Estimates from a network trained on simulations for possibly hypothetical materials (not simulated directly).

[ML-r²SCAN+rVV10] BiSbAs2 (P3m1): formation energy from the elements = 0.0 eV per atom
[ML-DFT-r2SCAN] Rb3Ac3Si3SeO14 (P21/m): predicted energy gap = 4.2 eV
[ML-DFT-HSE06] BaUBS4 (Ama2): predicted energy gap = 1.7 eV
[ML-DFT-r2SCAN] amorphous Al86Mg14 oxide (remark: a learned potential made the glass): total dielectric constant (electronic + ionic) = 9
[ML-DFT-HSE06] Zn6Te3SeS2 (Cmcm): high-frequency relative permittivity = 6.7
[an ML model of a dielectric-dependent hybrid + SOC] β-In0.25Ga1.75O3/β-Al0.75Ga1.25O3 on β-Al0.5Ga1.5O3(001) (remark: this method failed a lab check): conduction band lineup (second layer measured from the first layer) = 0.9 eV
[ML-r²SCAN with HSE06's shift] yttrium hafnium zirconium aluminum oxide glass (Hf/(Y+Hf+Zr+Al) = 0.31, Zr/(Y+Hf+Zr+Al) = 0.19, Al/(Y+Hf+Zr+Al) = 0.15) (remark: a learned potential made the glass; this method failed a lab check): predicted Tauc bandgap Eg = 5.4 eV
[ML-DFT-r2SCAN] PtNi2Si6 (P-3m1): predicted energy gap = 0.0 eV